formula & symmetry & functional & remark & highest phonon wavenumber at q = 0 (without LO–TO splitting) [1/cm] \\
\hline
monoclinic NaBiO2(CO3) & C2/m & ML-r2SCAN & without LO-TO splitting & 1615 \\
triclinic Cd4BeSi3B2O14 & P1 & ML-r2SCAN & without LO-TO splitting & 1138 \\
Sm2SiO4Te & Pbcm & ML-r2SCAN & without LO-TO splitting & 954 \\
triclinic Cs2Cu3Ge4O12 & P-1 & ML-r2SCAN & without LO-TO splitting & 859 \\
rhombohedral NaBa4YIr2O12 & R-3m & ML-r2SCAN & without LO-TO splitting & 783 \\
cubic Ga2Cu2Pd & Pm-3m & ML-r2SCAN & without LO-TO splitting & 218 \\
triclinic C6H5S2Cl & P-1 & ML-r2SCAN+rVV10 & without LO-TO splitting & 3062 \\
monoclinic Cs2Zn2GeS5 & P21 & ML-r2SCAN & without LO-TO splitting & 412 \\
monoclinic NiSeO3·2H2O & P21/c & ML-r2SCAN+U & without LO-TO splitting & 3617 \\
monoclinic K2Sb3Cl3O2F6 & P21/c & ML-r2SCAN & without LO-TO splitting & 791 \\
Ca5Pd3 & I4/mcm & ML-r2SCAN & without LO-TO splitting & 223 \\
tetragonal Ag2FeGeSe4 & I-42m & ML-r2SCAN & without LO-TO splitting & 256 \\
hexagonal LiInN & P-6m2 & ML-r2SCAN & without LO-TO splitting & 562 \\
monoclinic Ti3SiSe8 & P2 & ML-HSE06 & without LO-TO splitting & 444 \\
tetragonal Rb2Ag5IF12 & I-4 & ML-r2SCAN & without LO-TO splitting & 444 \\
rhombohedral Ge31TcTe8Se24 & R3m & ML-r2SCAN & without LO-TO splitting & 228 \\
tetragonal In3Te2Se & I4/mmm & ML-r2SCAN+rVV10 & without LO-TO splitting & 135 \\
K3Sc3Po2Se4 & C2/m & ML-HSEsol & without LO-TO splitting & 264 \\
monoclinic SiIrS & P21/c & ML-r2SCAN & without LO-TO splitting & 544 \\
triclinic Ra2VO2Cl5 & P-1 & ML-r2SCAN & without LO-TO splitting & 1003 \\
monoclinic Ba8ZnNi3Pt4O24 & P21 & ML-r2SCAN & without LO-TO splitting & 698 \\
orthorhombic K2U3Fe2CuO14 & Imm2 & ML-r2SCAN+U & without LO-TO splitting & 816 \\
monoclinic Rb3NbTl2S7 & Cm & ML-r2SCAN & without LO-TO splitting & 440 \\
monoclinic TbTiO3Cl & C2/m & ML-r2SCAN & without LO-TO splitting & 765 \\
monoclinic NdMoO4 & C2/c & ML-PBEsol+U & without LO-TO splitting & 803 \\
monoclinic Pb3Sc2Se6 & C2/m & ML-r2SCAN+rVV10 & without LO-TO splitting & 239 \\
triclinic CuPtF6 & P-1 & ML-r2SCAN+U+rVV10 & without LO-TO splitting & 618 \\
monoclinic LaCuSe2 & P21/c & ML-r2SCAN & without LO-TO splitting & 198 \\
BaMg2Al2N4 & Cm & ML-r2SCAN & without LO-TO splitting & 740 \\
BaPd(PO4)2 & C2/m & ML-r2SCAN & without LO-TO splitting & 1173 \\
monoclinic Cu2Mg22MnO28 & C2/m & ML-r2SCAN+U & without LO-TO splitting & 650 \\
monoclinic Li6Zr3Al2O12 & C2/m & ML-r2SCAN & without LO-TO splitting & 777 \\